Q: What does ML-r²SCAN give for Rh3Fe3Te8 (space group R-3m)?
A: The interband ε2 at 0.5 eV is 40.9.

Task: estimate the ML-r²SCAN result for ZnPtNiLa (space group R3m, #160).
Answer: average interband contribution to Im(ε) in the 800–2500 nm range 38.9

Q: What does ML-r²SCAN give for CaNb2Al3 (space group P4/mmm)?
A: The minimum plasma energy ħω_p is 2.31 eV.

Task: estimate the ML-r²SCAN result for AgPtCa (space group P-62m, #189).
Answer: cohesion energy 4.12 eV per atom

Q: What does ML-r²SCAN give for NiSr3 (space group P4/mmm)?
A: The percentage of solar radiation absorbed by an opaque slab is 38.3 %.

Task: estimate the ML-r2SCAN+rVV10 result for CoCd2SbTe4 (space group I-42m, #121).
Answer: Poisson coefficient 0.360

Q: What does ML-r2SCAN+rVV10 give for Y(0001) in contact with berlinite-type AlPO4(10−12) (remark: this method failed a lab check)?
A: The contact angle is 67 degrees.

Q: What does ML-r²SCAN give for La2In2Ge (space group C2/m)?
A: The density of states at the Fermi energy is 0.550 per eV per atom.